Estimates for ideal, clean interfaces

ML-estimated r²SCAN+rVV10 run on P63/mmc Co(10-10) on P4/nmm LaCuOSe(101) (remark: this method failed a lab check: work of separation) finished: ideal work of separation = 1.8 J/m²
ML-estimated r²SCAN+rVV10 run on LuMg(110) (Pm-3m) on a ScTaO4(110) (P2/c) substrate (remark: this method failed a lab check: work of separation) finished: ideal work of separation = 2.03 J/m²
ML-estimated r²SCAN+rVV10 run on Sb2S3(100) (Pnma) on a La3TaO7(001) (Cmcm) substrate finished: ideal work of separation = 0.6 J/m²
ML-estimated r²SCAN+rVV10 run on Im-3m Li(111) on R-3m CaCN2(11-20) (remark: this method failed a lab check: work of separation) finished: ideal work of separation = 0.9 J/m²
ML-estimated r²SCAN+rVV10 run on Co(0001) (P63/mmc) on an YH2(110) (Fm-3m) substrate finished: ideal work of separation = 2.12 J/m²
ML-estimated r²SCAN+rVV10 run on Pm-3m CoGa(110) on P63/mmc PtSn(10-10) finished: ideal work of separation = 2.11 J/m²
ML-estimated r²SCAN+rVV10 run on TmAu(111) (Pm-3m) on a CaF2(111) (Fm-3m) substrate (remark: this method failed a lab check: work of separation) finished: ideal work of separation = 0.83 J/m²
ML-estimated r²SCAN+rVV10 run on YCu5(0001) (P6/mmm) on a HfPdSn(110) (F-43m) substrate (remark: this method failed a lab check: work of separation) finished: ideal work of separation = 3.12 J/m²
ML-estimated r²SCAN+rVV10 run on ZrSe2(0001) (P-3m1) on a LaVO4(010) (P21/c) substrate finished: ideal work of separation = 0.26 J/m²
ML-estimated r²SCAN+rVV10 run on Zr3AlN(010) (Cmcm) on a CsO(011) (Immm) substrate (remark: this method failed a lab check: work of separation) finished: ideal work of separation = 0.32 J/m²
ML-estimated r²SCAN+rVV10 run on MgAu(110) (Pm-3m) on a SrZrO3(110) (Pm-3m) substrate (remark: this method failed a lab check: work of separation) finished: ideal work of separation = 1.44 J/m²
ML-estimated r²SCAN+rVV10 run on V2AlC(0001) (P63/mmc) on a BaF2(110) (Fm-3m) substrate (remark: this method failed a lab check: work of separation) finished: ideal work of separation = 0.61 J/m²